Surrogate-model predictions (not first-principles results).

- Al0.25Ga0.75Sb/GaN heterojunction on a (001) GaSb substrate: ML-HSE06+SOC (remark: this method failed a lab check) electron barrier from the first layer into the second -0.72 eV
- Zn0.5625Cd0.4375Se/Cd0.3125Mg0.6875S on InP(001): ML-HSE06+SOC (remark: this method failed a lab check) electron barrier from the first layer into the second 0.57 eV
- ZnSe/In0.5Ga0.5P heterojunction on a (001) AlAs0.4375P0.5625 substrate: ML-HSE06+SOC (remark: this method failed a lab check) electron barrier from the first layer into the second 0.07 eV
- InP0.0625Sb0.9375/InSb on CdTe(001): ML-HSE06+SOC (remark: this method failed a lab check) electron barrier from the first layer into the second 0.07 eV
- Al0.125Ga0.875As0.125Sb0.875/InP heterojunction on a (110) In0.5625Al0.4375As substrate: ML-HSE06+SOC (remark: this method failed a lab check) electron barrier from the first layer into the second -0.43 eV
- Si0.96875Ge0.03125/In0.4375Ga0.5625As0.3125P0.6875 heterojunction on a (110) Si0.8125Ge0.1875 substrate: ML-HSE06+SOC (remark: this method failed a lab check) electron barrier from the first layer into the second 0.28 eV
- In0.375Ga0.625As/AlAs0.625P0.375 heterojunction on a (110) GaAs0.5625Sb0.4375 substrate: ML-HSE06+SOC (remark: this method failed a lab check) electron barrier from the first layer into the second 0.53 eV
- Al0.9375Ga0.0625As/Al0.875Ga0.125As0.5625P0.4375 heterojunction on a (001) GaAs substrate: ML-HSE06+SOC (remark: this method failed a lab check) electron barrier from the first layer into the second -0.18 eV
- Si0.75Ge0.25/Se heterojunction on a (110) Si0.65625Ge0.34375 substrate: ML-HSE06+SOC (remark: this method failed a lab check) electron barrier from the first layer into the second 0.09 eV
- AlAs/In0.5Al0.5As0.875Sb0.125 on GaSb(001): ML-HSE06+SOC (remark: this method failed a lab check) electron barrier from the first layer into the second -0.17 eV
- ZnS0.9375Te0.0625/In0.1875Al0.125Ga0.6875As0.0625P0.9375 on GaAs(001): ML-HSE06+SOC (remark: this method failed a lab check) electron barrier from the first layer into the second 0.09 eV
- In0.3125Al0.6875As/In0.375Al0.625As0.9375P0.0625 heterojunction on a (001) GaAs substrate: ML-HSE06+SOC (remark: this method failed a lab check) electron barrier from the first layer into the second 0.00 eV
- AlAs0.75P0.25/Ge heterojunction on a (001) Si0.25Ge0.75 substrate: ML-HSE06+SOC (remark: this method failed a lab check) electron barrier from the first layer into the second 0.20 eV
- Al0.75Ga0.25As/In0.0625Al0.9375As0.9375P0.0625 heterojunction on a (001) GaAs substrate: ML-HSE06+SOC (remark: this method failed a lab check) electron barrier from the first layer into the second -0.13 eV
- MgS0.3125Se0.6875/InP on InP(001): ML-HSE06+SOC (remark: this method failed a lab check) electron barrier from the first layer into the second -0.82 eV
- Cd0.1875Zn0.8125O/Mg0.125Cd0.1875Zn0.6875O heterojunction on a (0001) GaN substrate: ML-HSE06+SOC (remark: this method failed a lab check) electron barrier from the first layer into the second 0.17 eV
- In0.125Al0.875As0.375P0.625/MgSe heterojunction on a (110) GaAs substrate: ML-HSE06+SOC (remark: this method failed a lab check) electron barrier from the first layer into the second 0.22 eV
- In0.1875Al0.125Ga0.6875As0.125P0.875/GaAs0.8125Sb0.1875 heterojunction on a (001) InP substrate: ML-HSE06+SOC (remark: this method failed a lab check) electron barrier from the first layer into the second -0.33 eV
- Ge0.9375Sn0.0625/In0.1875Al0.8125As0.6875Sb0.3125 heterojunction on a (110) Ge substrate: ML-HSE06+SOC (remark: this method failed a lab check) electron barrier from the first layer into the second -0.03 eV
- In0.875Ga0.125P/In0.3125Ga0.6875P heterojunction on a (001) InP substrate: ML-HSE06+SOC (remark: this method failed a lab check) electron barrier from the first layer into the second 0.20 eV
- Al0.125Ga0.875As0.625P0.375/In0.125Al0.625Ga0.25P heterojunction on a (110) GaAs substrate: ML-HSE06+SOC (remark: this method failed a lab check) electron barrier from the first layer into the second -0.16 eV
- GaSb/GaAs0.5625Sb0.4375 heterojunction on a (110) GaAs substrate: ML-HSE06+SOC (remark: this method failed a lab check) electron barrier from the first layer into the second 0.15 eV
- In0.5Ga0.5P/Cd0.1875Mg0.8125S heterojunction on a (110) InP substrate: ML-HSE06+SOC (remark: this method failed a lab check) electron barrier from the first layer into the second 0.50 eV
- In0.0625Ga0.9375Sb/CdSe0.8125Te0.1875 heterojunction on a (110) GaSb substrate: ML-HSE06+SOC (remark: this method failed a lab check) electron barrier from the first layer into the second -0.51 eV